Estimated by a model fitted to DFT

{"compound": "β-Ga2O3", "system": "complex of an extra, interstitial gallium atom and a gallium atom at an interstitial site", "method": "ML-predicted HSE06", "pair binding energy at total charge 0 [eV]": 0.69}
{"compound": "MgO", "space_group": "Fm-3m", "system": "Se on O's site next to interstitial Fe", "method": "ML-HSE06", "energy gain upon Se_O(0) + Fe_i(+2) → Se_O–Fe_i(+2) [eV]": 0.52}
{"compound": "2H-WS2", "space_group": "P63/mmc", "system": "Al on W's site next to interstitial H", "method": "ML-HSE06", "charge-conserving binding energy for Al_W(-2) + H_i(+1) → Al_W–H_i(-1) [eV]": 1.5}
{"compound": "zinc-blende CdTe", "system": "Ti_Cd-V_Cd complex", "method": "ML-predicted HSE06", "binding energy when E_F lies at mid-gap [eV]": 1.19}
{"compound": "β-Si3N4", "system": "nearest-neighbour configuration of substitutional B on the Si site and a single Sr atom replacing Si", "method": "ML-estimated HSE06", "charge-neutral pair binding energy [eV]": 1.73}
{"compound": "zinc-blende InP", "space_group": "F-43m", "system": "Fe on the In site next to an extra, interstitial Li atom", "method": "estimated HSE06", "binding energy (attraction positive) for Fe_In(-1) + Li_i(+1) → Fe_In–Li_i(0) [eV]": 0.49}
{"compound": "wurtzite AlN", "system": "P_N substitution next to Zn substituting for Al", "method": "surrogate HSE06", "binding energy of the +3 complex [eV]": 2.72}
{"compound": "HfZrO4", "space_group": "Pc", "system": "B_Zr-Ti_Hf pair, an ordered alloy", "method": "surrogate HSE06", "binding energy, neutral complex from neutral partners [eV]": 0.32}
{"compound": "4H-SiC", "system": "one Al atom in place of a host Si atom and the Ni interstitial side by side", "method": "estimated HSE06", "binding energy (positive if they attract) (Al_Si(-1) + Ni_i(+2) → Al_Si–Ni_i(+1)) [eV]": 1.36}
{"compound": "rhombohedral LaAlO3", "system": "silver on the aluminum site paired with nitrogen substituting for oxygen", "method": "ML-HSE06", "fixed-charge binding energy (q = -1) [eV]": 0.85}
{"compound": "bixbyite Sc2O3", "system": "Ge_Sc-N_O pair", "method": "surrogate HSE06", "binding energy, neutral complex from neutral partners [eV]": 3.59}
{"compound": "diamond", "system": "one Ni atom in an interstitial position next to the As-on-C substitution", "method": "ML-estimated HSE06", "binding energy for all-neutral constituents [eV]": 2.64}
{"compound": "diamond cubic Si", "system": "single Cu interstitial adjacent to Te at a site normally held by Si", "method": "estimated HSE06", "binding energy (attraction positive) for Te_Si(0) + Cu_i(+1) → Te_Si–Cu_i(+1) [eV]": 0.59}
{"compound": "monoclinic ZrO2", "space_group": "P21/c", "system": "nearest-neighbor pair of yttrium substituting for zirconium and sodium substituting for zirconium", "method": "ML-predicted HSE06", "energy released by the reaction Na_Zr(+1) + Y_Zr(-1) → Na_Zr–Y_Zr(0) [eV]": 0.59}
{"compound": "zinc-blende AlAs", "space_group": "F-43m", "system": "Se_As-Si_Al pair", "method": "estimated HSE06", "binding energy (positive if they attract) (between neutral defects) [eV]": 0.19}
{"compound": "quartz-type GeO2", "system": "nearest-neighbour configuration of substitutional Sb on the Ge site and a single Se atom replacing O", "method": "surrogate HSE06", "fixed-charge binding energy for Sb_Ge(+1) + Se_O(+1) → Sb_Ge–Se_O(+2) [eV]": -0.76}